cubic lithium sulfide (111) on top of rhombohedral cadmium cyanamide (11-20) by ML-r2SCAN+rVV10 with HSE06 band edges → valence band lineup (film measured from the substrate) -0.21 eV
BCo3P2 [Ibam] by ML-DFT (r2SCAN) → ω<sub>p</sub> 2.73 eV
NdFe3Co2Si5 [Pmm2], (110) surface by ML-DFT (r2SCAN) → surface energy per unit area 1.82 J m-2
P63mc AlN(10-10) on I-42m Cu2ZnGeS4(001) by ML-r2SCAN+rVV10 (remark: this method failed a lab check) → ideal work of separation 1.25 J m-2
intermetallic CaRh<sub>2</sub>Sn<sub>2</sub> [I4/mmm] by ML-DFT (r2SCAN) → electron-phonon resistivity at 300 K 18.8 micro-ohm cm
(010)-oriented Cd<sub>2</sub>GeON<sub>2</sub> surface [Cc] by ML-DFT (r2SCAN) → ionization potential (IP) 5.44 eV
non-crystalline Fe<sub>0.53</sub>Zn<sub>0.27</sub>Hf<sub>0.2</sub> by ML-DFT (r2SCAN) (remark: a learned potential made the glass) → density 9.74 g/cm³
barium nickel germanide Ba<sub>5</sub>Ni<sub>2</sub>Ge<sub>5</sub> [C2/m] by ML-DFT (r2SCAN) → ω<sub>p</sub> 2.24 eV